| Formula | Symmetry | Method | C33 [GPa] |
|---|---|---|---|
| Pb3TaTeFe2S | No. 156 | ML-r2SCAN | 72 |
| Mo7Ta14Mg7Y7C2 | No. 164 | ML-r2SCAN | 167 |
| LaSeAlO6 | No. 149 | ML-r2SCAN | 217 |
| C4H20B20Te4 | No. 2 | ML-r2SCAN | 25 |
| Ba3BN3 | No. 123 | ML-r2SCAN | 116 |
| Ir2SnP2 | No. 139 | ML-r2SCAN | 278 |
| Sr16LaSc3Al20 | P4/mmm | ML-r2SCAN | 58 |
| Al3MnZr5 | No. 193 | ML-r2SCAN | 184 |
| AuCuPt | No. 107 | ML-r2SCAN | 212 |
| In5V3 | No. 63 | ML-r2SCAN | 134 |
| Zn6MnZr2 | No. 164 | ML-r2SCAN | 163 |
| EuLiPS4 | No. 40 | ML-r2SCAN+rVV10 | 59 |